ML-r2SCAN with HSE06 band edges predicts that N on O's site in SrHo2CuO5 (space group Pnma) (in the growth that favours it most) (remark: further charges may be stable) has a formation energy with the Fermi level at midgap of 3.36 eV.

ML-r2SCAN with HSE06 band edges gives Si on As's site in IrAs3 (space group Im-3) (in the growth that favours it most) (remark: further charges may be stable) a formation energy with the Fermi level at midgap of -0.47 eV.

ML-r2SCAN with HSE06 band edges predicts that an interstitial hydrogen atom (H_i) in pyrochlore thulium titanate (under the most favorable growth conditions for the defect) (remark: further charges may be stable) has a formation energy with the Fermi level at midgap of 0.57 eV.

ML-r2SCAN with HSE06 band edges predicts that a nickel substitutional on aluminum (Ni_Al) in Ag3GaAl2Se6 (space group C2) (under the most favorable growth conditions for the defect) (remark: further charges may be stable) has a formation energy with the Fermi level at midgap of 0.58 eV.

ML-r2SCAN with HSE06 band edges predicts that Er on Ba's site in Ba4AgAuO6 (space group Cmcm) (in the growth that favours it most) (remark: further charges may be stable) has a formation energy with the Fermi level at midgap of 1.90 eV.

ML-r2SCAN with HSE06 band edges gives antisite lutetium on the sodium sublattice (Lu_Na) in Cs2NaLuAs2 (space group Ibam) (under the most favorable growth conditions for the defect) (remark: further charges may be stable) a formation energy with the Fermi level at midgap of 0.67 eV.

ML-r2SCAN with HSE06 band edges gives antisite manganese on the molybdenum sublattice (Mn_Mo) in iseite (Mn2Mo3O8) (under the most favorable growth conditions for the defect) (remark: further charges may be stable) a formation energy with the Fermi level at midgap of 1.22 eV.

ML-r2SCAN with HSE06 band edges predicts that interstitial Na in KMgP3O9 (space group P-6c2) (in the growth that favours it most) (remark: further charges may be stable) has a formation energy with the Fermi level at midgap of 0.78 eV.

ML-r2SCAN+rVV10 with HSE06 band edges gives a cobalt substitutional on magnesium (Co_Mg) in ordered Mg0.5Hg0.5Se (space group I-4m2) (under the most favorable growth conditions for the defect) (remark: further charges may be stable) a formation energy with the Fermi level at midgap of 0.20 eV.

an ML model of the study of a defect (r2SCAN, against HSE06's band edges) gives a hafnium substitutional on tantalum (Hf_Ta) in CrTiTaO6 (space group P42nm) (remark: further charges may be stable) a formation energy of the defect with the Fermi level at mid-gap, under growth conditions that favour it of 0.24 eV.

an ML model of the study of a defect (r2SCAN, against HSE06's band edges) gives interstitial H in Zn2CdSeS2 (space group Cmc21) (remark: further charges may be stable) a formation energy of the defect with the Fermi level at mid-gap, under growth conditions that favour it of 1.64 eV.

ML-r2SCAN with HSE06 band edges gives a magnesium substitutional on yttrium (Mg_Y) in Y3ScO6 (space group R-3) (under the most favorable growth conditions for the defect) (remark: further charges may be stable) a formation energy with the Fermi level at midgap of 0.47 eV.